Estimated by a model fitted to DFT

ML-predicted HSE06 predicts that the Ag_Ga-Hf_Ga complex in monoclinic gallium oxide has an E_b (positive if bound) for E_F = E_v + E_g/2 of 0.98 eV.
ML-estimated HSE06 gives the Be_Si-Fe_i complex in 4H-silicon carbide an E_b (positive if bound) for (Be_Si–Fe_i)′ from Be_Si′′ + Fe_i^• of 2.04 eV.
ML-HSE06 predicts that the Li_Mg-Sb_Mg complex in rock-salt magnesium oxide has an E_b (positive if bound) for (Li_Mg–Sb_Mg)^•• from Li_Mg′ + Sb_Mg^••• of 1.36 eV.
ML-HSE06 gives the P_O-V_O complex in theta-alumina an E_b (positive if bound) for neutral defects of 1.12 eV.